Rough figures, taken from calculations and perturbed at random

With approximate HSE06, we obtain for the 1NN complex of substitutional Ta on the Mo site with the Cl-on-S substitution in 2H-MoS2 a binding energy (positive if they attract) (Cl_S(+1) + Ta_Mo(-1) → Cl_S–Ta_Mo(0)) of 1.17 eV.
Calculations on the C_O substitutional defect directly beside the N-on-O substitution in monoclinic ZrO2 [P21/c] with approximate HSE06 (remark: a level of C_O–N_O may be missing) yield a complex binding energy for total charge -3 of -0.53 eV.
With approximate HSE06, we obtain for a Cl atom occupying a C site paired with Si at a C site in 4H-SiC a E(+3/+2) − E_VBM of 2.01 eV.
With approximate HSE06, we obtain for a nearest-neighbor pair of Mg in place of one B atom and B substituting for N in bulk hexagonal BN a transition level above valence band (+1/0) of 2.3 eV.